formula	method	predicted band gap E$_g$ of the first layer [eV]
GaSb/In0.9375Ga0.0625As0.875Sb0.125 on InP(001)	ML-HSE06 + spin-orbit coupling	0.66
Al0.1875Ga0.8125Sb/In0.1875Al0.8125Sb on GaAs0.0625Sb0.9375(001)	ML-HSE06 + spin-orbit coupling	0.83
Hg0.3125Mg0.6875Te/InAs on CdTe(001)	ML-HSE06 + spin-orbit coupling	1.58
Zn$_x$Cd$_{1-x}$Se (x = 0.5625)/Si$_{1-x}$Ge$_x$ (x = 0.65625) heterojunction, coherently strained to (001)-oriented Si	ML-HSE06 + spin-orbit coupling	1.50
Si$_{1-x}$Ge$_x$ (x = 0.28125)/In$_x$Ga$_{1-x}$As (x = 0.25) heterojunction, coherently strained to (001)-oriented Si$_{0.5}$Ge$_{0.5}$	ML-HSE06 + spin-orbit coupling	0.93
In$_x$Ga$_{1-x}$N (x = 0.125)/AlN heterojunction, coherently strained to (0001)-oriented AlN	ML-HSE06 + spin-orbit coupling	2.61
In$_x$Ga$_{1-x}$As (x = 0.125)/In$_{0.25}$Al$_{0.75}$As$_{0.125}$P$_{0.875}$ heterojunction, coherently strained to (001)-oriented GaAs	ML-HSE06 + spin-orbit coupling	1.09
Al$_{0.6875}$Ga$_{0.3125}$As$_{0.75}$P$_{0.25}$/Al$_{0.6875}$Ga$_{0.3125}$As$_{0.3125}$P$_{0.6875}$ heterojunction, coherently strained to (001)-oriented GaAs	ML-HSE06 + spin-orbit coupling	1.93
In$_x$Al$_{1-x}$P (x = 0.375)/Al$_x$Ga$_{1-x}$As (x = 0.375) heterojunction, coherently strained to (001)-oriented Al$_{0.3125}$Ga$_{0.6875}$P	ML-HSE06 + spin-orbit coupling	1.90
In0.5Ga0.5As/In0.3125Al0.6875As0.3125P0.6875 on GaAs(001)	ML-HSE06 + spin-orbit coupling	0.77
In$_{0.1875}$Al$_{0.5625}$Ga$_{0.25}$P/In$_{0.1875}$Al$_{0.625}$Ga$_{0.1875}$P heterojunction, coherently strained to (001)-oriented In$_{0.25}$Al$_{0.75}$As	ML-HSE06 + spin-orbit coupling	1.72
Zn$_{0.625}$Mg$_{0.375}$S$_{0.125}$Te$_{0.875}$/MgSe$_{1-x}$Te$_x$ (x = 0.25) heterojunction, coherently strained to (001)-oriented Al$_{0.875}$Ga$_{0.125}$As$_{0.4375}$Sb$_{0.5625}$	ML-HSE06 + spin-orbit coupling	2.14
AlSb/InAs$_{1-x}$Sb$_x$ (x = 0.0625) heterojunction, coherently strained to (001)-oriented In$_{0.6875}$Ga$_{0.3125}$As	ML-HSE06 + spin-orbit coupling	1.19
In$_x$Al$_{1-x}$N (x = 0.0625)/In$_{0.125}$Al$_{0.4375}$Ga$_{0.4375}$N heterojunction, coherently strained to (0001)-oriented Al$_{0.5625}$Ga$_{0.4375}$N	ML-HSE06 + spin-orbit coupling	4.92
MgS0.1875Se0.8125/In0.5Al0.5As on InP(001)	ML-HSE06 + spin-orbit coupling	3.63
In$_{0.625}$Al$_{0.375}$As$_{0.75}$Sb$_{0.25}$/AlSb heterojunction, coherently strained to (001)-oriented GaSb	ML-HSE06 + spin-orbit coupling	0.69